Surrogate-model predictions

estimated r2SCAN+rVV10 run on I4/mcm TiSb2(112) on Fm-3m DyH2(111) finished: interface separation energy = 1.71 J m-2
estimated r2SCAN+rVV10 run on film of TiAl(101) (P4/mmm) on Bi2Ir2O7(111) (Fd-3m) finished: interface separation energy = 4.25 J m-2
estimated r2SCAN+rVV10 run on Pt(111) on top of Ti-terminated 211 MAX-structured Ti2AlN(0001) (remark: this method has passed no lab check, and failed one on pairs that react) finished: work of interfacial separation per unit area = 6.56 J m-2
estimated r2SCAN+rVV10 run on Zn(0001) on top of FeB-structured TiSi(110) (remark: this method has passed no lab check, and failed one on pairs that react) finished: work of interfacial separation per unit area = 1.85 J m-2
estimated r2SCAN+rVV10 run on film of Nb3Al2C(110) (P4132) on Ti3InN(110) (Pm-3m) finished: interface separation energy = 4.5 J m-2
estimated r2SCAN+rVV10 run on film of CuBSe2(101) (I-42d) on TbVO4(100) (I41/amd) finished: interface separation energy = 0.63 J m-2
estimated r2SCAN+rVV10 run on film of YZn(100) (Pm-3m) on HfZrO4(101) (P-1) [baddeleyite (-101)] (remark: this method failed a lab check: work of separation) finished: interface separation energy = 1.76 J m-2
estimated r2SCAN+rVV10 run on film of Sr(10-10) (P63/mmc) on RuGa2(001) (Fddd) (remark: this method failed a lab check: work of separation) finished: interface separation energy = 2.01 J m-2
estimated r2SCAN+rVV10 run on film of MoGe2(101) (Pnma) on Mo(110) (Im-3m) finished: interface separation energy = 3.97 J m-2
estimated r2SCAN+rVV10 run on film of Au(111) (Fm-3m) on FeNi(100) (P4/mmm) finished: interface separation energy = 3.36 J m-2
estimated r2SCAN+rVV10 run on film of MgAu(110) (Pm-3m) on CuAlSe2(101) (I-42d) (remark: this method failed a lab check: work of separation) finished: interface separation energy = 0.89 J m-2
estimated r2SCAN+rVV10 run on Au(001) on top of anti-rutile-structured Ti2N(110) (remark: this method has passed no lab check, and failed one on pairs that react) finished: work of interfacial separation per unit area = 3.56 J m-2
estimated r2SCAN+rVV10 run on Cmcm CaTi2O4(021) on Fd-3m PrMg2(111) finished: interface separation energy = 2.57 J m-2
estimated r2SCAN+rVV10 run on film of V3Sn(111) (Pm-3n) on Ba2PbO4(112) (I4/mmm) (remark: this method failed a lab check: work of separation) finished: interface separation energy = 3.38 J m-2
estimated r2SCAN+rVV10 run on film of SrN2O6(110) (Pa-3) on ScPdSb(110) (F-43m) finished: interface separation energy = 0.88 J m-2
estimated r2SCAN+rVV10 run on R-3m LaCuO2(01-12) on C2221 BaNb2O6(001) finished: interface separation energy = 1.95 J m-2
estimated r2SCAN+rVV10 run on Cr(110) on top of TiAl-terminated antiperovskite-structured Ti3AlC(001) (remark: this method has passed no lab check, and failed one on pairs that react) finished: work of interfacial separation per unit area = 3.33 J m-2
estimated r2SCAN+rVV10 run on film of Zr2Si(101) (I4/mcm) on CsF(100) (Fm-3m) (remark: this method failed a lab check: work of separation) finished: interface separation energy = 0.92 J m-2
estimated r2SCAN+rVV10 run on film of NbSi2(10-11) (P6222) on MnPt(110) (P4/mmm) finished: interface separation energy = 3.35 J m-2
estimated r2SCAN+rVV10 run on film of Cu(111) (Fm-3m) on InVO4(010) (Cmcm) (remark: this method failed a lab check: work of separation) finished: interface separation energy = 1.09 J m-2
estimated r2SCAN+rVV10 run on P4/mmm NbIr(100) on P42/mnm TaO2(110) finished: interface separation energy = 2.51 J m-2
estimated r2SCAN+rVV10 run on film of Ni(111) (Fm-3m) on LiNbO2(0001) (P63/mmc) (remark: this method failed a lab check: work of separation) finished: interface separation energy = 1.13 J m-2
estimated r2SCAN+rVV10 run on film of TaN(11-20) (P-6m2) on LaNi2(111) (Fd-3m) finished: interface separation energy = 3.36 J m-2
estimated r2SCAN+rVV10 run on film of CrB(021) (Cmcm) on HfIr3(110) (Pm-3m) finished: interface separation energy = 6.9 J m-2